These calculated values have been blurred a little, so none is exact.

The hole barrier that approximate r2SCAN with HSE06 band edges assigns to the 4H-SiC(0001)/Ca5Sb3 interface (remark: this method failed its lab check) is 2.39 eV.
Method: approximate r2SCAN+rVV10 with HSE06 band edges; property: hole barrier; structure: PdSi(101) deposited on Ga2Te5(100) (remark: this method failed a lab check: a barrier's change between two metals on one substrate); value: about 0.55 eV.
With approximate r2SCAN+rVV10 with HSE06 band edges, the hole barrier for NdCd(110) deposited on RbHoO2(10-14) (remark: this method failed a lab check: a barrier's change between two metals on one substrate; 4f levels left out) is about 4.08 eV.
Note that the approximate r2SCAN with HSE06 band edges hole barrier for RhSn2 on InAs(110) (remark: this method failed its lab check) is 1.0 eV.
In the approximate r2SCAN+rVV10 with HSE06 band edges description of NiSi(001) deposited on InSe(0001) [P6_3/mmc] (remark: this method failed a lab check: a barrier's change between two metals on one substrate), the hole barrier is about 0.7 eV.
If approximate r2SCAN with HSE06 band edges is used for the CdTe(110)/Er3Si5 interface (remark: this method failed a lab check: a barrier's change between two contacts on one III–V crystal; this method failed a lab check: a barrier's change between two nitrides or other such compounds on Si or Ge; 4f levels left out), the resulting hole barrier is about 1.20 eV.
Approximate r2SCAN with HSE06 band edges predicts the hole barrier for V3Co on amorphous ZrO2 (remark: a learned potential made the glass; doubtful) to be about 4.03 eV.
With exchange and correlation described by approximate r2SCAN+rVV10 with HSE06 band edges, the hole barrier for the Ag(100)–MoSSe monolayer (S side down) interface (remark: this method failed a lab check: a barrier's change between two contacts, against spectra) is about 1.7 eV.
